A fitted model's guesses:

With ML-r²SCAN+D4, we obtain for germanium selenide (GeSe) [#160] (temperature: 300) an average lattice thermal conductivity κ_L at room temperature without isotope scattering (Boltzmann transport equation, r2SCAN) of 4.5 W/m-K.
Calculations on Y2Mg2Al2SnGeN8 [#166] with ML-r²SCAN yield a B_0 of 185 GPa.
With ML-HSE, we obtain for Rb3BaIn9Te15S6 [P2/c] an estimated E_g of 1.48 eV.
Calculations on strontium metaphosphate (SrP2O6) [#15] with ML-HSE yield an ε_inf of 2.40.
With ML-HSE, we obtain for glassy Si0.85Y0.15O1.598N0.218 (remark: a learned potential made the glass) an estimated E_gap (incl. tail states) of 5.00 eV.
Calculations on RbN5 [Pbcm] with ML-r²SCAN yield a static dielectric constant of 4.85.
Calculations on Ge3Bi3ClO6F2 [#2] with ML-r²SCAN yield an electronic part of the relative permittivity at the r²SCAN level of 4.78.
Calculations on La0.5Bi0.5LuO3/SrZrO3, coherently strained to (001)-oriented LaScO3 with an ML model of a dielectric-dependent hybrid with spin–orbit coupling (remark: this method failed a lab check) yield an E_v(La0.5Bi0.5LuO3) - E_v(SrZrO3) of 1.36 eV.
Calculations on R-3c NdAlO3 (11-20) grown on I-42d SiO2 (001) with ML-r²SCAN+rVV10 with HSE06 band edges (remark: 4f levels left out) yield an E_v(NdAlO3) - E_v(SiO2) of 1.94 eV.
Calculations on a Cmcm ZrGe2 (021)/I41/amd TiO2 (112) stack with ML-r²SCAN+rVV10 (remark: this method failed a lab check) yield a work of interfacial separation of 0.79 J/m^2.
With ML-r²SCAN+U, we obtain for KFeNb2O7 [#14] a B_0 of 83 GPa.
With ML-r²SCAN+U and HSE06, we obtain for ZnCo2(PO4)2 [#166] a static dielectric constant of 11.3.
With ML-DD-RSH-CAM, we obtain for an oxygen vacancy (V_O) in Dy2OSe2 [#14] (remark: further charges may be stable; 4f levels left out) a (+1/0) level relative to the valence band maximum of 2.33 eV.
With ML-r²SCAN with HSE06's shift, we obtain for glassy 71.9TeO2·24MgO·4.2Al2O3 (remark: a learned potential made the glass; this method failed a lab check) an estimated Tauc band gap of 3.76 eV.
Calculations on SrCu2Si [#194] with ML-r²SCAN yield a shear modulus of 35.9 GPa.
Calculations on a (100) slab of RbGa4O(OH)3F8 [#1] with ML-r²SCAN yield a surface energy σ of 0.58 J/m^2.
Calculations on K4NpS5 [#164] with ML-r²SCAN yield an estimated E_g of 0.99 eV.
With ML-r²SCAN, we obtain for Li8Be4SiGe3S16 [#71] (at 300 K) a κ_lat without phonon-isotope scattering of 3.4 W/m-K.
Calculations on the (001) surface of TaSiCu [C2/m] with ML-r²SCAN yield a surface energy σ of 1.86 J/m^2.
With ML-HSE, we obtain for Ta6VFe9Si2 [#23] an estimated E_g of 0.00 eV.
With ML-r²SCAN with HSE06's shift, we obtain for glassy 43La2O3·40Ga2O3·17B2O3 (remark: a learned potential made the glass; this method failed a lab check) an estimated Tauc band gap of 4.97 eV.
Calculations on Nb6AlSn [#200] with ML-r²SCAN yield an estimated E_g of 0.00 eV.
Calculations on InAs/In0.375Al0.625As, coherently strained to (001)-oriented GaSb with ML-HSE06 with spin–orbit coupling (remark: this method failed a lab check) yield an E_c(In0.375Al0.625As) - E_c(InAs) of 0.78 eV.
With ML-r²SCAN+rVV10, we obtain for V2Se [#129] a shear modulus of 43.8 GPa.
Calculations on YCuAs2 [#160] with ML-r²SCAN yield a resistivity ρ at 300 K of 30.6 μΩ·cm.
Calculations on Pmc21 AlGaN2 (100) [wurtzite (11-20)] grown on P-3m1 HfS2 (0001) with ML-r²SCAN+rVV10 with HSE06 band edges yield an E_v(AlGaN2) - E_v(HfS2) of 0.33 eV.
Calculations on Mg (0001) in contact with LaInO3 (100) with ML-r²SCAN+rVV10 (remark: this method failed a lab check) yield a work of separation (WoS) of 1.73 J/m^2.
With ML-r²SCAN with hybrid band edges, we obtain for amorphous Si0.7Zr0.3O1.71N0.19 on monolayer MoS2 (remark: a learned potential made the glass; this method failed a lab check) an electron barrier height of 2.36 eV.
With ML-r²SCAN, we obtain for Hf5Ti7Be2C13 [F-43m] a Drude plasma frequency calculated with r2SCAN of 2.86 eV.
Calculations on Ca2Ag2Se3 [#12] with ML-r²SCAN+rVV10 yield a hole effective mass of 0.67 m0.
Calculations on the ScPd3–In2AsP (001) interface with ML-r²SCAN yield a specific interfacial energy of 0.34 J/m^2.
With ML-r²SCAN+rVV10 with HSE06 band edges, we obtain for monolayer PdS2 supported on As (0001) (remark: this method failed a lab check) a φ_Bn of 0.55 eV.